Estimated by a model fitted to DFT

[ML-estimated HSE06] bixbyite In2O3, S_O-O_i complex: neutral binding energy = 0.95 eV